According to ML-r2SCAN, Hf2MnZn6 (P-3m1) has a DOS at the Fermi level of 0.516 per eV per atom. At the ML-r2SCAN level, orthorhombic Ba<sub>4</sub>CrTiS<sub>8</sub> (#26) shows a Poisson's ratio of 0.296. According to ML-r2SCAN, La3Ni2IrGe3 (P4/mmm) has a lightness (L*) of 75.0. According to ML-r2SCAN+U, Cs2NaGaF6 (Fm-3m) has a vibrational free energy at 1000 K of -350 meV/atom. At the ML-r2SCAN level, LaYPt2Al (P-31m) shows a real part of the dielectric function at 633 nm of -4.1. At the ML-r2SCAN level, NaFe5O8 (Fdd2) shows a magnon bandwidth of 166 meV. According to ML-r2SCAN with independent particles and HSE06's gap, trigonal CaZn<sub>4</sub>S<sub>5</sub> (#156) has an Abbe value of 18.2. At the ML-r2SCAN level, hexagonal Ta<sub>2</sub>V<sub>3</sub>Cu (#194) shows an interband ε<sub>2</sub> averaged over 800–2500 nm of 54.2. According to ML-r2SCAN+rVV10, monoclinic KTlBi<sub>2</sub>Se<sub>4</sub> (#10) has a modulus of elasticity of 54 GPa. At the ML-r2SCAN and r2SCAN+rVV10 level, Ag1 Al1 As2 K2 (Ibam, no. 72) shows an optical polarizability of 25.0 Å³ per formula unit. According to ML-r2SCAN, tetragonal ScMg<sub>14</sub>In (#123) has a DOS at the Fermi level of 0.457 per eV per atom. At the ML-r2SCAN level, tetragonal CuGaIr (#129) shows an absorption cross section per unit volume of a small sphere in water from 400 to 700 nm of 15.6 μm²/μm³.